Surrogate-model predictions

ML-HSE06 gives La on Ga's site next to a vacancy of N in wurtzite GaN (remark: shallow levels aren't counted) a thermodynamic charge transition level (+3/+2) from the valence band of 0.63 eV.

ML-estimated HSE06 gives Ga on Si's site next to Si on N's site in beta-Si3N4 [P63/m] (remark: shallow levels aren't counted) a transition level above valence band (+2/+1) of 1.44 eV.

surrogate HSE06 gives the Be_i defect immediately neighbouring a single W atom replacing Hf in monoclinic HfO2 (remark: shallow levels aren't counted) a -1/-2 charge-state transition energy above the VBM of 5.23 eV.

estimated HSE06 predicts that the F_As-Ta_Ga complex in zinc-blende GaAs (remark: shallow levels aren't counted) has a thermodynamic charge transition level (+2/0) from the valence band of 0.58 eV.

ML-estimated HSE06 gives interstitial Cr next to the Si-on-Al substitution in α-Al2O3 (remark: shallow levels aren't counted) a transition level above valence band (-2/-3) of 7.76 eV.

ML-estimated HSE06 gives one K atom in an interstitial position next to a single N interstitial in 4H-SiC [P63mc] (remark: shallow levels aren't counted) a location of ε(+1/0) above the valence band edge of 1.29 eV.

estimated HSE06 predicts that a complex of B substituting for Al and a Ga_N substitution in wurtzite AlN (remark: shallow levels aren't counted) has a position of the +4/+2 level above the VBM of 1.05 eV.

ML-estimated HSE06 gives Hf on Ga's site next to interstitial C in zinc-blende GaSb (remark: shallow levels aren't counted) a location of ε(+1/-1) above the valence band edge of 0.38 eV.

ML-estimated HSE06 predicts that Ag on Hf's site next to Ge on Hf's site in hafnon, HfSiO4 (remark: shallow levels aren't counted) has a E(+1/0) − E_VBM of 0.28 eV.

ML-HSE06 predicts that the first-neighbour pair formed by a single Na interstitial and an interstitial O atom in β-Ga2O3 [C2/m] (remark: shallow levels aren't counted) has a transition level above valence band (+2/+1) of 0.99 eV.

ML-HSE06 predicts that the Hf_Ga-Cr_i complex in InGaZnO4 [P2/m] (an ordered alloy) (remark: shallow levels aren't counted) has a transition level above valence band (+4/+3) of 0.85 eV.

surrogate HSE06 predicts that the Mn_i defect and the Cl_i defect on neighbouring sites in bixbyite In2O3 [Ia-3] (remark: shallow levels aren't counted) has a +4/+3 charge-state transition energy above the VBM of 0.91 eV.

ML-predicted HSE06 gives the nearest-neighbour configuration of a vacancy on the Ge sublattice and the Pd-on-Si substitution in zinc-blende SiGe (an ordered alloy) (remark: shallow levels aren't counted) a transition level above valence band (-1/-2) of 0.77 eV.

surrogate HSE06 predicts that a complex of I on the O site and Li in place of one Cu atom in cuprite Cu2O (remark: shallow levels aren't counted) has a thermodynamic charge transition level (+1/-1) from the valence band of 1.48 eV.

surrogate HSE06 gives Li occupying one Hf site and Sc on the Hf sublattice side by side in Hf0.5Zr0.5O2 in hafnia's polar orthorhombic form, with Hf and Zr in alternate (001) planes (remark: shallow levels aren't counted) an energy of the 0/-1 transition above the valence band top of 1.16 eV.